Q: What does ML-r²SCAN with HSE06 band edges give for a native germanium interstitial (Ge_i) in Li4GeO4 (space group #63) (remark: further charges may be stable)?
A: The E(1−/0) - E_VBM is 4.97 eV.

Q: What does ML-r2SCAN give for Sc3SiO2N3 (space group #42)?
A: The high-frequency dielectric constant is 5.97.

Task: estimate the ML-r²SCAN+rVV10 result for Ta2Se/1L-HfS2.
Answer: unrelaxed work of adhesion 0.38 J m-2

Task: estimate the ML-HSE06 result for Cs4AgF5 (space group #12).
Answer: estimated band gap 4.73 eV

Task: estimate the ML-RPBE result for a (010)-oriented surface of ZrTi2As (space group #63).
Answer: energy of chlorine adsorption with the revised Perdew–Burke–Ernzerhof (RPBE) functional -2.46 eV

Q: What does ML-r2SCAN give for Ti3Si3SnMoW4 (space group P4mm)?
A: The enthalpy of formation is -0.33 eV atom⁻¹.

Q: What does ML-r2SCAN give for Nb3Ga7Fe3Ru3Pt3 (space group #115)?
A: The plasma energy is 2.10 eV.

Task: estimate the ML-r²SCAN+rVV10 result for Pd (111)/1L-GeS.
Answer: unrelaxed work of adhesion 2.32 J m-2

Task: estimate the ML-r2SCAN result for Zr3PdN (space group Cmcm).
Answer: bulk modulus B0 164 GPa

Task: estimate the ML-HSE06 result for Cd4GeS6 (space group #9).
Answer: estimated band gap 2.35 eV

Q: What does an ML model of the study of a defect (r²SCAN+rVV10, against HSE06's band edges, with one trapped carrier's self-interaction removed) give for a bromine-on-selenium substitution (BrSe) in GaSeI (space group #29) (remark: further charges may be stable)?
A: The defect formation energy at mid-gap under the most favorable growth conditions is 1.03 eV.

Q: What does an ML model of a dielectric-dependent hybrid + spin-orbit coupling give for β-Al1.25In0.5Ga0.25O3/β-Al0.75Ga1.25O3 on β-Al0.75Ga1.25O3(001) (remark: this method failed a lab check)?
A: The valence-band offset (first layer minus the second layer) is 0.06 eV.